Estimated by a model fitted to DFT

compound, symmetry, system, functional, remark, result
wurtzite GaN, P63mc, interstitial Be next to interstitial Ga, ML-estimated DFT-HSE06, -, E_bind for (Beᵢ–Gaᵢ)³⁺ from Beᵢ²⁺ + Gaᵢ¹⁺ (energy cost of separating the pair) -0.6 eV
monoclinic HfO2, P21/c, Be on Hf's site next to N on O's site, estimated DFT-HSE06, shallow levels aren't counted, charge-state transition level (3+/2+) referenced to the VBM 1.48 eV
trisilicon tetranitride (Si₃N₄), "P6₃/m, no. 176", "Mnᵢ diffusion, β-phase, q = +3", ML-DFT-HSE06, -, migration barrier 0.3 eV
tin(IV) oxide (SnO₂), "P4₂/mnm, no. 136", "Feᵢ diffusion, rutile, q = +2", ML-estimated DFT-r2SCAN, -, migration barrier 0.64 eV
carbon (C), "Fd3̄m, no. 227", substitutional Sb atom complexed with O at an interstitial site (Sb_C–Oᵢ), ML-estimated DFT-HSE06, -, E_bind for neutral pair from neutral constituents (energy cost of separating the pair) 0.95 eV
diamond cubic elemental silicon, "Fd3̄m, no. 227", substitutional Pd atom complexed with Fe at an interstitial site (Pd_Si–Feᵢ), estimated DFT-HSE06, -, E_bind for (Pd_Si–Feᵢ)¹⁺ from Pd_Si⁰ + Feᵢ¹⁺ (energy cost of separating the pair) 0.71 eV
beta-gallium sesquioxide, -, Y substituting for Ga complexed with an O monovacancy (Y_Ga–V_O), ML-estimated DFT-HSE06, -, "E_bind for n-type limit, E_F = E_c (energy cost of separating the pair) -0.02 eV"
wurtzite aluminium nitride, -, Ti substituting for Al complexed with Co at an interstitial site (Ti_Al–Coᵢ), surrogate DFT-HSE06, shallow levels aren't counted, charge-state transition level (3+/2+) referenced to the VBM 0.93 eV
disilicon dinitride oxide (Si₂N₂O), "Cmc2₁, no. 36", O-on-N antisite complexed with Cu at an interstitial site (O_N–Cuᵢ), ML-estimated DFT-HSE06, -, E_bind for (O_N–Cuᵢ)²⁻ from O_N¹⁻ + Cuᵢ¹⁻ (energy cost of separating the pair) 1.54 eV
zinc monosulfide (ZnS), "F4̄3m, no. 216", "migration of the I_S–V_S pair, zinc-blende, q = +3", estimated DFT-r2SCAN, -, migration barrier 1.91 eV
MgO, Fm-3m, S on O's site next to Ti on Mg's site, surrogate DFT-HSE06, -, E_bind for neutral pair from neutral constituents (energy cost of separating the pair) 0.45 eV
gallium monoarsenide (GaAs), "F4̄3m, no. 216", "migration of the S_As–V_As pair, zinc-blende, q = 0", ML-predicted DFT-r2SCAN, -, migration barrier 2.55 eV
cubic zinc monoselenide, -, Zn vacancy adjacent to K incorporated on the Zn sublattice, surrogate DFT-HSE06, -, E_bind for (K_Zn–V_Zn)²⁻ from K_Zn¹⁻ + V_Zn¹⁻ (energy cost of separating the pair) 0.36 eV
zinc-blende cadmium(II) telluride, "F4̄3m, no. 216", Mg substituting for Cd complexed with a Cd monovacancy (Mg_Cd–V_Cd), surrogate DFT-HSE06, -, E_bind for (Mg_Cd–V_Cd)⁰ from Mg_Cd⁰ + V_Cd⁰ (energy cost of separating the pair) 0.17 eV
aluminum(III) oxide (Al₂O₃), "R3̄c, no. 167", "migration of the Lu_Al–V_Al pair, corundum, q = -3", ML-estimated DFT-r2SCAN, -, migration barrier 2.57 eV
alpha-quartz SiO2, P3221, Mg on Si's site next to interstitial Si, estimated DFT-HSE06, -, E_bind for (Mg_Si–Siᵢ)²⁻ from Mg_Si²⁻ + Siᵢ⁰ (energy cost of separating the pair) 1.28 eV
hexagonal La2O3, P-3m1, B on La's site next to B on La's site, ML-estimated DFT-HSE06, -, E_bind for neutral pair from neutral constituents (energy cost of separating the pair) 0.51 eV
titanium(IV) oxide (TiO₂), "I4₁/amd, no. 141", "Crᵢ diffusion, anatase, q = +2", estimated DFT-r2SCAN, -, migration barrier 1.03 eV
monoclinic zirconium(IV) oxide, -, P substituting for Zr complexed with a Zr monovacancy (P_Zr–V_Zr), ML-DFT-HSE06, -, E_bind for neutral pair from neutral constituents (energy cost of separating the pair) 3.53 eV
cubic diindium trioxide, -, Be substituting for In complexed with Si substituting for In (Be_In–Si_In), estimated DFT-HSE06, shallow levels aren't counted, charge-state transition level (2+/1+) referenced to the VBM 0.89 eV
HfZrO4, Pc, "C on O's site next to Na on Hf's site, an ordered alloy", surrogate DFT-HSE06, -, E_bind for E_F = E_v + E_g/2 (energy cost of separating the pair) 3.33 eV
3C-SiC, -, Mn on C's site next to interstitial Co, ML-DFT-HSE06, -, E_bind for (Mn_C–Coᵢ)⁰ from Mn_C⁰ + Coᵢ¹⁺ + e⁻ (energy cost of separating the pair) 0.73 eV
2H-WS2, P63/mmc, Sc on W's site next to a vacancy of W, estimated DFT-HSE06, shallow levels aren't counted, charge-state transition level (1-/2-) referenced to the VBM 0.63 eV
indium gallium zinc oxide (InGaZnO₄), "P2/m, no. 10", "Be substituting for Zn complexed with Re substituting for Ga (Be_Zn–Re_Ga), long-range-ordered alloy", ML-predicted DFT-HSE06, -, E_bind for (Be_Zn–Re_Ga)²⁺ from Be_Zn⁰ + Re_Ga²⁺ (energy cost of separating the pair) 0.21 eV
hafnium(IV) silicate (HfSiO₄), "I4₁/amd, no. 141", In substituting for Hf complexed with P substituting for Si (In_Hf–P_Si), surrogate DFT-HSE06, -, E_bind for (In_Hf–P_Si)⁴⁻ from In_Hf¹⁻ + P_Si³⁻ (energy cost of separating the pair) -0.65 eV
zinc monoxide (ZnO), "P6₃mc, no. 186", "Luᵢ diffusion, wurtzite, q = +1", surrogate DFT-r2SCAN, -, migration barrier 1.08 eV
diamond-cubic germanium, "Fd3̄m, no. 227", substitutional Sn atom complexed with F at an interstitial site (Sn_Ge–Fᵢ), surrogate DFT-HSE06, shallow levels aren't counted, charge-state transition level (1+/1-) under the CBM 0.63 eV
zinc-blende indium monophosphide, "F4̄3m, no. 216", Al substituting for In complexed with a P-on-In antisite (Al_In–P_In), ML-estimated DFT-HSE06, -, E_bind for neutral pair from neutral constituents (energy cost of separating the pair) 0.11 eV
lanthanum aluminium oxide (LaAlO₃), "R3̄c, no. 167", "Nᵢ diffusion, rhombohedral, q = +5", surrogate DFT-r2SCAN, -, migration barrier 2.22 eV
Cu2O, Pn-3m, Nb on Cu's site next to interstitial F, surrogate DFT-HSE06, shallow levels aren't counted, donor ionization energy (1+/0) 0.51 eV
wurtzite BeO, P63mc, Cd on Be's site next to F on O's site, estimated DFT-HSE06, -, E_bind for (Cd_Be–F_O)²⁺ from Cd_Be¹⁺ + F_O¹⁺ (energy cost of separating the pair) -0.38 eV
yttrium oxide fluoride (YOF), "R3̄m, no. 166", "Biᵢ diffusion, rhombohedral, q = +5", ML-estimated DFT-HSE06, -, migration barrier 2.53 eV